Estimates for ideal, clean interfaces

I4/mcm Ta2Si (101) deposited on Fddd TiGe2 (111) / ML-r²SCAN+rVV10 / interfacial work of separation: 3.85 J m⁻²
P21/m Nb2Se3(10-1) on P41212 SiO2(001) / ML-r²SCAN+rVV10 (remark: this method failed a lab check: work of separation) / interfacial work of separation: 1.3 J m⁻²
Fm-3m ErAs(100) on I41/amd Sn(110) / ML-r²SCAN+rVV10 / interfacial work of separation: 0.88 J m⁻²
P-3m1 BaMg2Bi2 (10-11) deposited on I4_1/a CaZnF4 (101) / ML-r²SCAN+rVV10 / interfacial work of separation: 1.08 J m⁻²
C2/m CoGe (100) deposited on Cmcm Al2TiO5 (010) / ML-r²SCAN+rVV10 (remark: this method failed a lab check: work of separation) / interfacial work of separation: 1 J m⁻²
I4/m Ti5Te4 (100) deposited on Ama2 Sr2SnS4 (010) / ML-r²SCAN+rVV10 (remark: this method failed a lab check: work of separation) / interfacial work of separation: 0.65 J m⁻²
Fm-3m HfN (100) deposited on P2_1/m Nb2Se3 (10-1) / ML-r²SCAN+rVV10 / interfacial work of separation: 1.51 J m⁻²
I4/mcm Hf2Si (211) deposited on R-3m UO2F2 (0001) / ML-r²SCAN+rVV10 (remark: this method failed a lab check: work of separation) / interfacial work of separation: 1.87 J m⁻²
Fm-3m HfC(100) on P63/mmc Zr2InN(0001) / ML-r²SCAN+rVV10 / interfacial work of separation: 3.31 J m⁻²
I4_1md NbP (101) deposited on I4/mcm RbN3 (001) / ML-r²SCAN+rVV10 (remark: this method failed a lab check: work of separation) / interfacial work of separation: 0.7 J m⁻²
Pm-3m VIr3 (111) deposited on Pmmn Cu3Sn (100) / ML-r²SCAN+rVV10 / interfacial work of separation: 4.07 J m⁻²
P4/nmm Ta2Se(001) on Fm-3m Rb2PtCl6(100) / ML-r²SCAN+rVV10 (remark: this method failed a lab check: work of separation) / interfacial work of separation: 0.24 J m⁻²
P-6m2 MoP(10-11) on I4/mmm WSi2(001) / ML-r²SCAN+rVV10 / interfacial work of separation: 3.43 J m⁻²
P6/mmm TiB2 (10-12) deposited on F-43m CdS (110) / ML-r²SCAN+rVV10 (remark: this method failed a lab check: work of separation) / interfacial work of separation: 1.97 J m⁻²
Pm-3m TiIr3 (110) deposited on F-43m ScPdSb (100) / ML-r²SCAN+rVV10 (remark: this method failed a lab check: work of separation) / interfacial work of separation: 3.33 J m⁻²
I4/m Ti5Se4 (100) deposited on Pm-3m ZrRh3 (100) / ML-r²SCAN+rVV10 / interfacial work of separation: 2.64 J m⁻²